# A fitted model's guesses (not first-principles results)

HgMg2Bi2SrK6O12 [P2] by ML-r²SCAN -> energy of formation -1.74 eV/atom
PtCr4 [Pmmn] by ML-optB86b-vdW -> energy of formation -0.02 eV/atom